Estimates from a network trained on simulations for materials that may not exist (not simulated directly).

[ML-r²SCAN+rVV10] Na7Li2As2P (space group C2/m, monoclinic): modulus of elasticity in shear = 18.3 GPa
[ML-DFT (r2SCAN)] Tb2Cu(SO4)2(MoO3)2 (space group P-1) (remark: without LO-TO splitting): highest optical phonon frequency at Γ = 1145 1/cm
[ML-r²SCAN+rVV10] W7H6CuS2N4O7 (space group P-1, triclinic): mh = 3.9 m0
[ML-DFT (r2SCAN)] NiZnAl4 (space group P4/mmm, tetragonal): modulus of elasticity in shear = 59 GPa